Calculated results with some random noise added

approximate r²SCAN predicts that Hf$_{i}$ migration in rutile germania (net charge +4) (remark: In r2SCAN a form with the displaced host atom further from the guest, or the host further rearranged, lies up to 0.7 eV below the lowest compact form) has a migration barrier along [0 0 1] of 1.6 eV.
approximate r²SCAN gives Zn migration by the interstitial mechanism in GaP [F-43m] (zinc-blende, charge +2) a migration barrier in all three dimensions of 0.54 eV.
approximate HSE gives Cl migration by the interstitial mechanism in BAs [F-43m] (zinc-blende, charge +1) a migration barrier in all three dimensions of 2.18 eV.
approximate HSE gives Pd migration by the interstitial mechanism in SnO2 [P42/mnm] (rutile, charge +2) a migration barrier along [0 0 1] of 1.03 eV.